ML-r²SCAN+rVV10 gives monoclinic Y5SiPb2S5 [C2/c] a lowest plasmon frequency of 16.8 eV.

ML-r²SCAN predicts that tetragonal intermetallic Ca2Fe4InGa3 [P-4m2] has a lowest plasmon frequency of 13.4 eV.

ML-r²SCAN+rVV10 gives CaMgAs2 [I4/mmm] a lowest plasmon frequency of 3.5 eV.

ML-r²SCAN gives Sr2AuZr5 [Cmcm] a lowest plasmon frequency of 11.9 eV.

ML-r²SCAN predicts that orthorhombic La6NbAl12ZnCu9 [Pmm2] has a lowest plasmon frequency of 13.5 eV.

ML-r²SCAN gives orthorhombic TaMnNb2InCu2 [Ama2] a lowest plasmon frequency of 16.9 eV.

ML-r²SCAN gives Mg7In6 [R-3m] a lowest plasmon frequency of 11.3 eV.

ML-r²SCAN gives tetragonal cerium manganese zinc sulfide (Ce5MnZn2S2) [I4/m] a lowest plasmon frequency of 12.6 eV.